Surrogate-model predictions

We ran ML-r2SCAN+rVV10 on a film of RbLaO2(10-14) (R-3m) on BN(110) (F-43m) and found that its interface separation energy is 0.7 J/m2. We ran ML-r2SCAN+rVV10 on a film of PdGe(011) (Pnma) on SnO2(101) (P42/mnm) (remark: this method failed a lab check: work of separation) and found that its interface separation energy is 1.3 J/m2. When a film of Co2MnSn(110) (Fm-3m) on GeO2(100) (P42/mnm) is calculated with ML-r2SCAN+rVV10 (remark: this method failed a lab check: work of separation), the interface separation energy is 1.5 J/m2. We ran ML-r2SCAN+rVV10 on a film of PdS(101) (P42/m) on DyNiSb(110) (F-43m) and found that its interface separation energy is 2.3 J/m2. When a film of NdCd(100) (Pm-3m) on LaPb3(100) (Pm-3m) is calculated with ML-r2SCAN+rVV10, the interface separation energy is 1.9 J/m2. When Ccce AuSn4(001) on P-3m1 SnSe2(0001) is calculated with ML-r2SCAN+rVV10 (remark: this method failed a lab check: work of separation), the interface separation energy is 0.5 J/m2. We ran ML-r2SCAN+rVV10 on a film of Co2MnGe(111) (Fm-3m) on InSe(0001) (P63/mmc) (remark: this method failed a lab check: work of separation) and found that its interface separation energy is 1.3 J/m2. When V(110) on a Mo-terminated Mo3Si(001) substrate is calculated with ML-r2SCAN+rVV10 (remark: this method has passed no lab check, and failed one on pairs that react), the work of interfacial separation per unit area is 5.2 J/m2. When a film of HfSiS(001) (P4/nmm) on In(110) (I4/mmm) is calculated with ML-r2SCAN+rVV10, the interface separation energy is 0.4 J/m2. When a film of ScB12(111) (Fm-3m) on FeB(001) (Pnma) is calculated with ML-r2SCAN+rVV10, the interface separation energy is 5 J/m2. When P-6m2 WC(10-11) on P21/c LaTaO4(100) is calculated with ML-r2SCAN+rVV10 (remark: this method failed a lab check: work of separation), the interface separation energy is 2.4 J/m2. We ran ML-r2SCAN+rVV10 on Fm-3m TiC(100) on R-3 BiI3(0001) (remark: this method failed a lab check: work of separation) and found that its interface separation energy is 0.4 J/m2.